Approximate values: calculated results with some random noise added.

According to approximate r²SCAN, the band line-up shift (GaAs minus Ge) for Se in place of Ge at the interface of GaAs on Ge(001) (0.78×10¹⁴ per cm²) equals 0.20 eV.
This section concerns Si migration by the interstitial mechanism in GaSb (F-43m, zinc-blende, charge +2), whose ΔE<sub>m</sub> for 3D migration in approximate r²SCAN is 1.32 eV.
Here the (0/-2) level relative to the valence band maximum for a N–H defect pair (N<sub>O</sub>–H<sub>i</sub>) in bixbyite Y<sub>2</sub>O<sub>3</sub> is given by approximate HSE as 3.9 eV.
The approximate HSE number for the metastable acceptor ionization energy (0/-1) of an As–vacancy defect pair (As<sub>Ge</sub>–Vac<sub>Ge</sub>) in rutile GeO<sub>2</sub> (P4<sub>2</sub>/mnm) (remark: the host may rearrange around As_Ge–v_Ge(0); As_Ge–v_Ge can rearrange into a lower defect) is about 1.09 eV.
The E<sub>b</sub> (energy cost of separating the pair) for p-type limit, E<sub>F</sub> = E<sub>v</sub> obtained with approximate HSE for a C–Se defect pair (C<sub>P</sub>–Se<sub>P</sub>) in cubic InP (F-43m) is about -0.15 eV.
Property: separation work; system: a trigonal Ti<sub>2</sub>O(0001)/orthorhombic SrZnO<sub>2</sub>(001) junction (remark: this method failed a lab check: work of separation); approximate r2SCAN+rVV10 value: about 4.2 J m-2.
With approximate HSE, the energy of transfer from bulk Si<sub>0.75</sub>Ge<sub>0.25</sub> to bulk silicon for interstitial F at the Si/Si<sub>0.75</sub>Ge<sub>0.25</sub>(001) interface (1.66×10¹⁴ per cm²) (remark: the alloy is an ordered stand-in) is -0.2 eV.
The approximate r2SCAN+rVV10 with HSE06 band edges result for the p-SBH of P6/mmm NbB2(10-11) on P63/mmc Al5C3N(0001) (remark: this method failed a lab check: a barrier's change between two metals on one substrate) is 1.93 eV.
System: SnSe2 on HfNBr (remark: this method failed a lab check: barrier for holes); functional: approximate r2SCAN+rVV10 with HSE06 band edges; E<sub>v</sub>(HfNBr) - E<sub>v</sub>(SnSe<sub>2</sub>): -0.2 eV.
Our approximate HSE06+SOC estimate of the E<sub>c</sub>(GaAs) - E<sub>c</sub>(In<sub>0.0625</sub>Al<sub>0.9375</sub>As<sub>0.3125</sub>P<sub>0.6875</sub>) for the In<sub>0.0625</sub>Al<sub>0.9375</sub>As<sub>0.3125</sub>P<sub>0.6875</sub>–GaAs heterointerface on GaAs(001) is 0.16 eV.
Note that the approximate r2SCAN+rVV10 with HSE06 band edges E<sub>c</sub>(MgSc<sub>2</sub>S<sub>4</sub>) - E<sub>c</sub>(Ta<sub>3</sub>N<sub>5</sub>) for orthorhombic Ta<sub>3</sub>N<sub>5</sub>(001) covered by spinel MgSc<sub>2</sub>S<sub>4</sub>(110) is about 0.01 eV.
Question: For the heterojunction formed by Si<sub>0.5</sub>Ge<sub>0.5</sub> on (001)-oriented Ge (remark: the alloy is an ordered stand-in), what is the E<sub>c</sub>(Si<sub>0.5</sub>Ge<sub>0.5</sub>) - E<sub>c</sub>(Ge) in approximate HSE? Answer: -0.38 eV.
Estimated ΔE<sub>m</sub> for 3D migration for vacancy-mediated In diffusion on the Rh sublattice in fcc Rh (Fm-3m) (approximate r²SCAN): 2.14 eV.
Question: For Sn in place of Ge or Si at the interface of Ge on Si(110) (1.59×10¹⁴ per cm²), what is the E(impurity at interface) − E(impurity in bulk Ge) in approximate HSE? Answer: 0.0 eV.
